# ML estimates for known or invented materials (not simulated directly)

Zn5In2Se8 (I-4m2, #119) / ML-r2SCAN / rigidity modulus: 24.7 GPa
LaScSn (I4/mmm, #139) / ML-r2SCAN / rigidity modulus: 35.6 GPa
MgTaVCoIr2Sb3 (Cm) / ML-r2SCAN / rigidity modulus: 72 GPa
Sr6Al2Zn3Si4Ge3 (P-3m1) / ML-r2SCAN+rVV10 / rigidity modulus: 41.0 GPa
ThZr6As2C6 (C2/m) / ML-r2SCAN / rigidity modulus: 102 GPa
Ni3Rh2O6 (C2/m, #12) / ML-r2SCAN+U / rigidity modulus: 81 GPa
BaZn2(BO3)2 (P212121, #19) / ML-r2SCAN / rigidity modulus: 25.1 GPa
Mn2ZnGa3 (R-3m) / ML-r2SCAN / rigidity modulus: 56 GPa